| crystal | symmetry | system | method | E$_{vac}$ − E$_{VBM}$ [eV] |
|---|---|---|---|---|
| Na4LiF5 | P3m1 | (0001) surface, from the bulk band edges | ML-HSE06 | 8.66 |
| LiCuSnS$_3$ | Cc, No. 9 | (10$\bar{1}$) facet, from the bulk band edges | ML-r2SCAN+rVV10 | 5.33 |
| As2Ge2Te5 | Pna21 | (110) surface, from the bulk band edges | ML-HSE06 | 4.87 |
| Ca4Zn7Pd3W3O26 | Cmm2 | (010) surface, from the bulk band edges | ML-HSE06 | 7.44 |